## layered hexagonal MoMgN<sub>2</sub>, substitutional O impurity at the N site (O<sub>N</sub>)
ML-HSE06 results
remark: further charges may be stable
(+/0) CTL above the VBM: 0.88 eV

## BaSi2O5 in C2/c, F on O's site
ML-r²SCAN with HSE06 band edges results
remark: further charges may be stable
(+/0) CTL above the VBM: 5.13 eV

## BaTh2GeNb2O12 in No. 15, La(Ba)
ML-r²SCAN with HSE06 band edges results
remark: further charges may be stable
(+/0) CTL above the VBM: 4.32 eV

## monoclinic SrGe<sub>7</sub>N<sub>10</sub> in No. 7, N vacancy (V<sub>N</sub>)
ML-HSE06 results
remark: further charges may be stable
(+/0) CTL above the VBM: 2.36 eV

## monoclinic Al<sub>7</sub>GaN<sub>8</sub> in No. 8, N-on-Ga antisite defect (N<sub>Ga</sub>)
ML-HSE06 results
remark: further charges may be stable
(+/0) CTL above the VBM: 2.35 eV

## tetragonal NbO<sub>5</sub>As in No. 85, substitutional Si impurity at the As site (Si<sub>As</sub>)
ML-r²SCAN with HSE06 band edges results
remark: further charges may be stable
(+/0) CTL above the VBM: 0.54 eV

## tetragonal silver gallium sulfide in No. 122, substitutional Si impurity at the Ga site (Si<sub>Ga</sub>)
ML-HSE06 results
remark: further charges may be stable
(+/0) CTL above the VBM: 2.27 eV

## AgCuAl2O4 in P-6m2, Mn on Cu's site
ML-r²SCAN with HSE06 band edges results
remark: further charges may be stable
(+/0) CTL above the VBM: 1.64 eV